Surrogate-model predictions

At the ML-predicted HSE06 level, the (Se_O–N_O) defect complex in m-hafnium dioxide (remark: shallow levels aren't counted) shows a transition level above valence band (+3/+1) of 1.76 eV.

According to estimated HSE06, Ga on Si's site next to Sr on Si's site in 4H-SiC (space group P63mc) has a binding energy (positive if they attract) (Fermi level at mid-gap) of -0.13 eV.